# Values estimated by a neural network for possibly hypothetical materials (not simulated directly)

TaC (100)/1L-PtTe2 junction; ML-r2SCAN+rVV10 with HSE06 band edges (remark: this method failed a lab check); n-SBH: 0.53 eV
TaN (110)/1L-SnS junction; ML-r2SCAN+rVV10 with HSE06 band edges (remark: this method failed a lab check); n-SBH: 1.06 eV